Surrogate-model predictions

We ran ML-predicted HSE06 on the Mg_Hf-W_Hf complex in polar orthorhombic HfO2 and found that its binding energy at E_F = the host's own trapped hole's level is 0.18 eV.
We ran surrogate HSE on vanadium at an interstitial site complexed with a Mg-on-Si substitution in quartz (silicon dioxide) (space group P3_221) and found that its pair binding energy for Fermi level at the conduction band minimum (positive if bound) is -0.15 eV.
When the first-neighbour pair formed by interstitial Cr and the C-on-O substitution in hexagonal La2O3 (space group P-3m1) is calculated with ML-estimated HSE06, the binding energy when E_F lies at mid-gap is 0.62 eV.
When one Li atom in an interstitial position with a single Mo atom replacing C as its nearest neighbour in cubic diamond (C) is calculated with ML-estimated HSE06 (remark: shallow levels aren't counted), the transition level above valence band (0/-1) is 4.64 eV.
When one Ag atom in place of a host Ga atom directly beside F at a site normally held by N in wurtzite GaN is calculated with ML-HSE06, the neutral complex dissociation energy is 5.73 eV.
When the Nb_In-Sn_In pair in In0.5Ga0.5As, with In and Ga in alternate (001) planes (the real alloy is mostly random) is calculated with ML-predicted HSE06 (remark: shallow levels aren't counted), the +3/+1 thermodynamic level (from VBM) is 0.05 eV.
When the nearest-neighbour configuration of an extra Cr atom between lattice sites and a single N interstitial in diamond cubic Si (space group Fd-3m) is calculated with ML-estimated HSE06 (remark: shallow levels aren't counted), the transition level for +1/0 relative to the VBM is 0.42 eV.
We ran ML-predicted HSE06 on the 1NN complex of the Cu monovacancy with Ag at a site normally held by Cu in Cu2O (space group Pn-3m) and found that its binding energy associated with Ag_Cu(0) + v_Cu(0) → Ag_Cu–v_Cu(0) is 0.66 eV.
When a nearest-neighbor pair of substitutional silicon on the oxygen sublattice and sulfur in place of one oxygen atom in bixbyite In2O3 is calculated with ML-estimated HSE06, the binding energy associated with S_O(0) + Si_O(+1) → S_O–Si_O(+1) is 1.2 eV.
We ran estimated HSE06 on a complex of Ge at an Al site and substitutional Li on the Al sublattice in alpha-Al2O3 and found that its complex binding energy, Ge_Al(+1) + Li_Al(-2) → Ge_Al–Li_Al(-1) is 1.18 eV.
We ran ML-estimated HSE06 on a complex of B replacing an In atom and an extra, interstitial N atom in zinc-blende InP (space group F-43m) and found that its pair binding energy at total charge -1 is 0.69 eV.
We ran ML-predicted HSE06 on C on Al's site next to C on N's site in wurtzite AlN (remark: shallow levels aren't counted) and found that its 0/-2 ionization level above the VBM is 4.6 eV.